Machine-learning estimates, not calculations

Compound; Functional; Remark; Work of separation [J m-2]
Pm-3m HfIr3(100)/I-42d zinc tin phosphide (100) interface; estimated r²SCAN+rVV10; this method failed a lab check: work of separation; 3.72
P63/mmc cobalt(0001)/Cmcm scandium monosilicide (111) interface; estimated r²SCAN+rVV10; -; 3.34
CuZn(110)/zinc fluoride (100) interface; estimated r²SCAN+rVV10; this method has passed no lab check, and failed one on pairs that react; 0.39
R32 nickel subsulfide (10-11)/P63/mmc lutetium(10-10) interface; estimated r²SCAN+rVV10; -; 3.29
P6/mmm niobium diboride (0001)/Cmc21 Ge2ON2(110) interface; estimated r²SCAN+rVV10; this method failed a lab check: work of separation; 3.08
P-6m2 niobium nitride (10-10)/F-43m beryllium selenide (100) interface; estimated r²SCAN+rVV10; this method failed a lab check: work of separation; 0.9
Cmcm Zr3AlN(001) on P63/mmc WSe2(0001); estimated r²SCAN+rVV10; this method failed a lab check: work of separation; 1.1
nickel monoaluminide (110)/lanthanum oxyorthosilicate (−101) interface; estimated r²SCAN+rVV10; this method failed a lab check: a work of adhesion's change between two substrates; 1.25